Approximate values: calculated results with some random noise added.

Applied to Sb for Si in plane 5 (site 3, with 4 Si as neighbours) at a contact of amorphous Ni0.50Si0.50 on Si, sample 4, approximate r²SCAN (VASP, relaxed) gives the segregation energy from the bulk as -0.6 eV.
Using approximate DFT (r2SCAN), we find that the free energy of segregation to grain boundaries for the Hf impurity in Ti at T = 700 K is about 0.20 eV.
At the approximate DFT (r2SCAN) level, the transition level above valence band (+1/0) for antisite Ga on the Zn sublattice paired with N on the O site in monoclinic InGaZnO4 (P2/m, No. 10, compositionally ordered alloy) is about 0.50 eV.
Next is a bilayer with YOI on top of LaOBr, where approximate r²SCAN+rVV10 with HSE06 band edges puts the electron barrier from the lower sheet into the upper at about 0.07 eV.
Turning to O as an interstitial at the interface of Ge on Si0.25Ge0.75(001) (1.59×10¹⁴ per cm²) (remark: the alloy is an ordered stand-in), the approximate hybrid DFT (HSE06) partition energy (inside Ge less inside Si0.25Ge0.75) amounts to about 1.9 eV.
[approximate r²SCAN (VASP, relaxed)] The shift of the electron barrier for Se substituting for Ge in plane 1 at the interface of amorphous Ti0.50(Si,Ge)0.50 on Si0.5Ge0.5 (site 3, with 3 Ti, 2 Ge and 1 Si neighbors, sample 2) is about -0.03 eV.
This section concerns S on the O site paired with a Cu interstitial in monoclinic HfO2 (P2_1/c, No. 14) (remark: a level of S_O–Cu_i may be missing), whose metastable transition level above valence band (+3/+2) in approximate DFT (r2SCAN) is 0.71 eV.
Turning to a Pb0.5Ba0.5HfO3/LaInO3 heterostructure, coherently strained to (001)-oriented Ba0.5Pb0.5HfO3, the approximate dielectric-dependent hybrid+SOC hole barrier from the first layer into the second amounts to about 0.42 eV.
The approximate r²SCAN+rVV10 data give the unrelaxed work of separation for the VS2/monolayer ZrSe2 junction as about 0.38 J/m².
Estimated top of the highest hop in which the guest moves for V_{Se}-mediated S_{Se} diffusion in ZnSe (+2 charge state) (approximate hybrid DFT (HSE06)): 1.33 eV.
For Ni interstitial migration in cubic Cu2O (Pn-3m, No. 224, cuprite, neutral) (remark: At the highest saddle the closed shell isn't the lowest electronic state), we find the approximate hybrid DFT (HSE06) migration barrier (in all three dimensions) to be 0.32 eV.
Question: For the Te impurity in Cu at T = 800 K, what is the free energy of segregation to grain boundaries in approximate DFT (r2SCAN)? Answer: about -0.8 eV.
The segregation energy (from the interior of Ge) obtained with approximate DFT (r2SCAN) for Ge on (001)-oriented Si0.25Ge0.75 with S occupying Ge or Si lattice sites at the interface (sheet concentration of 0.79×10¹⁴ atoms/cm²) (remark: the alloy is an ordered stand-in) is about -0.04 eV.
The approximate DFT (r2SCAN) partition energy (inside Ge less inside Si) for tellurium occupying Ge or Si lattice sites at the interface of germanium on (110)-oriented silicon (sheet concentration of 1.59×10¹⁴ atoms/cm²) is about -0.26 eV.
Result for As on the Si site paired with C on the O site in quartz (SiO2) (P3_221, No. 154) (remark: As_Si–C_O(+4) may not be converged; As_Si–C_O can rearrange into a lower defect; the host may rearrange around As_Si–C_O(+4)), approximate hybrid DFT (HSE06) level, binding energy (positive if they attract) (As_Si(+1) + C_O(+2) + h⁺ → As_Si–C_O(+4)): -0.47 eV.
The entry for Ga on the Zr site paired with Nb on the Zr site in monoclinic ZrO2 records the approximate DFT (r2SCAN) lowest energy found relative to the nearest pair (charge 0, 4.56 Å apart) as 0.27 eV.
What does approximate r²SCAN with HSE06 band edges give for the electron barrier of PdSn4 on Si(111) (remark: this method failed its lab check)? 0.97 eV.
Property: energy relative to the main interface site (as an interstitial, in the interior of Si0.5Ge0.5); system: the Si0.5Ge0.5/Si(110) interface containing Br interstitials (sheet concentration of 1.19×10¹⁴ atoms/cm²) (remark: another sort of site lies lower; the alloy is an ordered stand-in); approximate hybrid DFT (HSE06) value: -0.03 eV.
